ML-r²SCAN+rVV10 with HSE06 band edges gives 1L-WSSe (Se side down) on a NiTe₂ electrode (remark: this method failed a lab check) an electron barrier height of 1.25 eV. ML-r²SCAN+rVV10 with HSE06 band edges predicts that monolayer SnSe2 on TiC(100) (remark: this method failed a lab check) has an electron barrier height of 0.08 eV.